compound  symmetry  case  functional  remark  result
AgVO3  #8  H interstitial defect  ML-HSE06  further charges may be stable  charge-state transition level (+/0) referenced to the VBM 1.4 eV
stack with a mixed oxide of lithium (75%) and dysprosium (25%) between amorphous SiO2 and amorphous HfO2  -  -  ML-r2SCAN  a learned potential made the glass; this method failed a lab check; the HfO2 is largely crystalline  shift in threshold voltage -0.76 V
(001)-oriented La9LuTeO28 surface  #8  -  ML-r2SCAN+U  -  ionization potential (IP) 5.9 eV
Ti18Sn6Sb3Au5  Cmc21  (100) surface  ML-r2SCAN  -  E_surf 1.4 J/m^2
TcGaGe  Cmcm  -  ML-r2SCAN  without LO-TO splitting  top zone-centre optical mode 305 1/cm
ordered Mg0.5Hg0.5Te  #156  Cu substitutional on Mg  ML-HSE06  further charges may be stable  charge-state transition level (0/-) referenced to the VBM 0.2 eV
CaFeAs2O7  #2  -  ML-r2SCAN+U and HSE06  -  ε(0) 11
4H-SiC channel with an amorphous Zr0.9Pr0.1O1.95 dielectric  -  -  ML-r2SCAN with hybrid band edges  a learned potential made the glass; this method failed a lab check; 4f levels left out  conduction-band offset ΔE_c (barrier for electrons) 0.3 eV